Machine-learning estimates, not calculations

At the surrogate HSE06 level, a complex of boron on the hafnium site and lutetium in place of one hafnium atom in polar orthorhombic HfO2 (remark: shallow levels aren't counted) shows a position of the +2/+1 level above the VBM of 0.42 eV.